Estimates, from a fitted model

For each compound: ML-estimated thermal conductivity [W/(cm K)]; ML-estimated heat of formation [eV/at.]; ML-estimated volume per atom [Å³ per atom]
BaCs2SnSe4, 0.0058 -1.4 37.0
Sr0.2Cd0.8F2, 0.015 -2.8 13.51
PrNbO4 (praseodymium orthoniobate), 0.028 -3.4 13.57
V2Ba4O9, 0.017 -3.1 17.02
Ho2Er2Gd2Si6O21, 0.028 -3.6 12.81
GdTe4Co2, 0.013 -0.65 23.7
Ca3NiSb5, 0.10 -0.77 26.3
KZn2CdB2O6Cl, 0.022 -2.1 14.85
Nb2MnTe6, 0.022 -0.48 26.7
K10V3AuSe14, 0.0060 -1.1 30.3
ScCoSb, 0.046 -0.75 18.05
Sr2Ag3Sn2Sb2As3, 0.0075 -0.46 25.4
Ti3.14Al0.6834Si0.056N0.1206, 0.034 -0.34 16.52
LaMg2Bi2, 0.040 -0.67 31.2
Cs9W4, 0.025 0.28 55.6
Ca0.05Gd0.02Zn0.95SiN2O0.03, 0.10 -1.1 10.78
Dy4BeFeGe2O12, 0.026 -3.0 11.71
ZnSbPd2, 0.23 -0.51 16.17
Sn3MoPt2, 0.067 -0.39 19.52
Rb2NbAgSb2Se7, 0.0041 -0.69 29.5
Ag3HoSb2, 0.11 -0.41 22.1
Cd0.98Zn0.02Te, 0.037 -0.51 33.1
BaCoMoO5, 0.022 -2.3 14.66
Ag2SnTe3, 0.0057 -0.15 32.1